Estimates only: a machine-learned model predicted what each named method would give, and no value below is a calculation or measurement. Some random noise has been added.

This section concerns interstitial Zn with a single Te atom replacing Ge as its nearest neighbour in germanium, whose pair binding energy (neutral charge states, negative if unbound) in ML-estimated HSE06 is 0.66 eV.
In this work, the binding energy (separated minus paired, all defects neutral) for a single W interstitial next to substitutional Ru in silicon at the ML-estimated HSE06 level is about 1.5 eV.
In the case of the N_i defect trapped by a cluster of one B substituted next to a vacancy in Si (Fd-3m) (remark: all defects neutral), the binding energy of the added interstitial from ML-estimated HSE06 is 4.35 eV.
Estimated incremental binding energy (separate cluster and interstitial minus the combined complex, all neutral) for the Sc interstitial added to a dopant-vacancy complex of composition C3V in Si (Fd-3m) (ML-estimated HSE06): 6.0 eV.
Modelling Se substituting for Si next to substitutional Ni on the Si site in SiGe, ordered as zinc blende (the real alloy is random) with ML-estimated HSE06, one finds that the binding energy (cost of moving the two defects far apart, all species neutral) is 1.9 eV.
The neutral-interstitial binding energy that ML-estimated HSE06 assigns to Cl at an interstitial site trapped by a cluster of three Ge substituted next to a vacancy in Si is 3.8 eV.
Turning to Zn substituting for Ge paired with Y occupying one Ge site at nearest-neighbour distance in SiGe (remark: all defects neutral), the ML-estimated HSE06 pairwise binding energy amounts to about 1.0 eV.
For the vacancy-dopant cluster SnSV in Ge (Fd-3m), the ML-estimated HSE06 vacancy-dopant cluster binding energy (amount by which the neutral cluster lies below all its isolated neutral parts) is about 2.8 eV.
System: the defect in germanium made by adding interstitial N to a cluster of three Al substituted next to a vacancy (remark: all defects neutral); functional: ML-estimated HSE06; binding energy of the added interstitial: about 5.41 eV.
The ML-estimated HSE06 binding energy (cost of moving the two defects far apart, all species neutral) for a complex of the Cr interstitial and a single Li interstitial at nearest-neighbour separation in SiGe, ordered as zinc blende (the real alloy is random) is 0.9 eV.
Result for Na at an interstitial site and Pt on the Si sublattice on neighbouring sites in Si (Fd-3m), ML-estimated HSE06 level, complex binding energy (sum of the two neutral formation energies minus that of the neutral pair): 1.21 eV.
